Estimated by a model fitted to DFT

| Crystal | Symmetry | System | Method | Result |
|---|---|---|---|---|
| wurtzite GaN | - | complex of substitutional Li on the Ga site and the Cr interstitial at nearest-neighbour separation | ML-HSE06 | binding energy of the neutral pair 6.13 eV |
| wurtzite AlN | - | I_N-Si_Al pair | ML-HSE06 | binding energy (attraction positive) for I_N(+2) + Si_Al(+1) → I_N–Si_Al(+3) -1.17 eV |
| diamond cubic Si | Fd-3m | complex of gallium on the silicon site and magnesium substituting for silicon | estimated HSE06 | pair binding energy at total charge +1 1.34 eV |
| hexagonal La2O3 | - | Zn on La's site next to Zr on La's site | estimated HSE06 | energy gain upon Zn_La(-1) + Zr_La(-1) → Zn_La–Zr_La(-2) 0.52 eV |